# Properties predicted by machine learning for known or invented materials

When HfZrPd [C2/m] is calculated with ML-r²SCAN, the wavelength of the reflectance dip is 465 nm.